Estimates for ideal, clean interfaces

{"compound": "Cu2GeTe3(010) (Imm2) on a TiTc(110) (Pm-3m) substrate", "method": "estimated r2SCAN+rVV10", "work of interfacial separation [J m-2]": 2.25}
{"compound": "YCu5(0001) (P6/mmm) on an Y5Ge3(10-10) (P63/mcm) substrate", "method": "estimated r2SCAN+rVV10", "work of interfacial separation [J m-2]": 2.64}
{"compound": "Co(110) (Fm-3m) on a ZrPtGe(100) (Pnma) substrate", "method": "estimated r2SCAN+rVV10", "work of interfacial separation [J m-2]": 4.36}
{"compound": "Pm-3m AuZn(100) on Pm-3m MgPd(111)", "method": "estimated r2SCAN+rVV10", "work of interfacial separation [J m-2]": 2.96}
{"compound": "TiIr3(110) (Pm-3m) on a Sr2Ru3O10(10-1) (C2/m) substrate", "method": "estimated r2SCAN+rVV10", "work of interfacial separation [J m-2]": 4.21}
{"compound": "LaSn3(110) (Pm-3m) on a MgPd(110) (Pm-3m) substrate", "method": "estimated r2SCAN+rVV10", "work of interfacial separation [J m-2]": 1.7}
{"compound": "P63/mmc Zr(0001) on R3c ZnSnO3(11-20)", "method": "estimated r2SCAN+rVV10", "remark": "this method failed a lab check: work of separation", "work of interfacial separation [J m-2]": 4.84}
{"compound": "TiAl3(001) (I4/mmm) on a VIr3(100) (Pm-3m) substrate", "method": "estimated r2SCAN+rVV10", "work of interfacial separation [J m-2]": 6.49}